1. Sr2LaRuO6 in R-3, at 300 K: ML-r2SCAN meta-GGA isotopically pure lattice thermal conductivity 1.6 W/(m K)
2. Ca₂Zr₆Sc₅Fe₂Ni₂ in C2/m, No. 12: ML-r2SCAN meta-GGA energy of formation 0.0 eV per atom
3. Ba₂CuNiO₄ in P2/c, No. 13, at a temperature of 300 K: ML-r2SCAN meta-GGA isotopically pure lattice thermal conductivity 4 W/(m K)
4. Ag(111) on NaTaO3(001) (orthorhombic perovskite structure): ML-r2SCAN+rVV10 with HSE06 band edges electron barrier 0.3 eV
5. CoNi4AsPd2Se9 in I4/mmm, (001) surface: ML-r2SCAN meta-GGA surface energy 0.4 J/m²
6. amorphous Al66Ir29Pt5: ML-r2SCAN meta-GGA (remark: a learned potential made the glass) density 8.9 g/cm³
7. Y2Sc2Ni2SbO11 in P-1, (001) surface: ML-r2SCAN meta-GGA ionization potential 5.1 eV
8. amorphous Zn52Mo48 oxide: ML-r2SCAN with HSE06's shift (remark: a learned potential made the glass; this method failed a lab check) predicted Tauc gap 4.0 eV
9. In₀.₉₃₇₅Al₀.₀₆₂₅As/AlP heterojunction on InP(001): ML-HSE06 + SOC (remark: this method failed a lab check) electron barrier from the first layer into the second 0.3 eV
10. ScTa₂ in Cmcm, No. 63, (130) face: ML-r2SCAN+rVV10 surface energy 2.2 J/m²
11. Zn₃TiO₅ in Pmma, No. 51, (012) face, from the bulk band edges: ML-r2SCAN meta-GGA ionization potential 6.1 eV
12. a-Al₀.₆₇Ti₀.₂₂Sc₀.₁₁O₁.₆₁: ML-r2SCAN meta-GGA (remark: a learned potential made the glass) static dielectric constant 13